Ca3Al2As4 [C2/c], Al on Ca's site by ML-DD-RSH-CAM (remark: further charges may be stable) => acceptor ionization energy (0/-1) 1.25 eV
SrCN2 (01-12) deposited on CaZrO3 (100) by ML-r2SCAN+rVV10 (remark: this method failed a lab check) => interface separation energy 1.21 J m⁻²
MoZr7O16 [#87] by ML-r2SCAN+U => shear modulus of elasticity 99 GPa
(101) Au3Mn2Ca surface [#123] by ML-r2SCAN => vacuum work function 3.69 eV
Tb3CuSnS7 [P63], Tb on Sn's site by ML-r2SCAN with HSE06 band edges (remark: further charges may be stable; 4f levels left out) => acceptor ionization energy (0/-1) 0.43 eV
amorphous SiO2/HfO2 with an oxide layer of 75% P and 25% Pb by ML-r2SCAN (remark: a learned potential made the glass; this method failed a lab check; the HfO2 is largely crystalline) => threshold voltage shift -0.700 V
In0.5625Al0.4375P/GaP grown on In0.1875Al0.8125P(001) by ML-HSE06 + spin-orbit coupling (remark: this method failed a lab check) => valence band lineup (In0.5625Al0.4375P measured from GaP) -0.22 eV
(101) Cd5Se4S surface [#82], from the bulk band edges by ML-r2SCAN+rVV10 => ionization potential 6.11 eV
Ce7Ca2O16 [#148] by ML-r2SCAN => direction-averaged coefficient of linear thermal expansion (CLTE) at 300 K 9.8 ppm/°C
Ti5Sn3/GaN (0001) stack by ML-r2SCAN with HSE06 band edges (remark: this method failed a lab check) => Schottky barrier Φn 0.31 eV
RbBH4 [#137] by ML-r2SCAN (remark: without LO-TO splitting) => ω_max(Γ) 2471 cm-1
GaAs/Al0.5625Ga0.4375As0.6875P0.3125 grown on Si0.25Ge0.75(001) by ML-HSE06 + spin-orbit coupling (remark: this method failed a lab check) => valence band lineup (GaAs measured from Al0.5625Ga0.4375As0.6875P0.3125) 0.46 eV
Ca12Sn2Te9Ir3 [P4/mmm] by ML-r2SCAN+rVV10 => estimated bandgap 0.00 eV
amorphous Ge–Ti–O (32 at.% Ge, 1.3 at.% Ti and 66.7 at.% O) by an ML model of a learned potential => mass density 3.13 g/cc
Mg [I4/mmm], dilute Pt solute by ML-r2SCAN => heat of solution ΔH_sol from the pure element -1.84 eV
SrTi2In2O7 [Cmcm], (100) surface, from the bulk band edges by ML-r2SCAN => ionization potential 4.54 eV